Machine-learning estimates, not calculations

ML-r2SCAN+rVV10 gives Pm-3m ScPd3(110) on R-3m Bi2Te3(0001) (remark: this method failed a lab check: work of separation) a W_sep of 1.72 J/m^2. ML-r2SCAN+rVV10 predicts that a film of ZrGe2(010) on YMg(110) has a W_sep of 2.89 J/m^2. ML-r2SCAN+rVV10 gives a film of BiO2(100) on K2SO4(100) a W_sep of 0.69 J/m^2. ML-r2SCAN+rVV10 gives LaInO3(001) covered by Pb(111) (remark: this method failed a lab check: a work of adhesion's change between two substrates) a W_sep of 0.73 J/m^2. ML-r2SCAN+rVV10 gives a film of Mo3Te4(01-12) on MgI2(0001) (remark: this method failed a lab check: work of separation) a W_sep of 0.15 J/m^2. ML-r2SCAN+rVV10 gives a film of AlTi4N3(0001) on AcH2(111) a W_sep of 2.13 J/m^2. ML-r2SCAN+rVV10 predicts that a film of V2MoO8(010) on ε-GaSe(0001) has a W_sep of 0.23 J/m^2. ML-r2SCAN+rVV10 gives a film of ZnO(10-10) on CaCrO4(110) a W_sep of 0.73 J/m^2. ML-r2SCAN+rVV10 predicts that a film of ScNi2(100) on Pb3O4(100) (remark: this method failed a lab check: work of separation) has a W_sep of 3.85 J/m^2. ML-r2SCAN+rVV10 gives P-6m2 WN(10-10) on Fd-3m LaRu2(111) a W_sep of 2.34 J/m^2. ML-r2SCAN+rVV10 predicts that a film of β-W(111) on Sm(0001) has a W_sep of 3.84 J/m^2. ML-r2SCAN+rVV10 predicts that Pnma LaYO3(100) on Pbam Bi2Al4O9(100) has a W_sep of 0.47 J/m^2. ML-r2SCAN+rVV10 gives Pm-3m ErMg(111) on I41md NbAs(001) a W_sep of 3.37 J/m^2. ML-r2SCAN+rVV10 predicts that a film of Cu(100) on Th3N4(0001) (remark: this method failed a lab check: work of separation) has a W_sep of 1.73 J/m^2. ML-r2SCAN+rVV10 gives a film of Ti(10-10) on PbBr2(001) (remark: this method failed a lab check: work of separation) a W_sep of 1.87 J/m^2. ML-r2SCAN+rVV10 predicts that a film of VNi3(112) on Nb(110) has a W_sep of 4.8 J/m^2.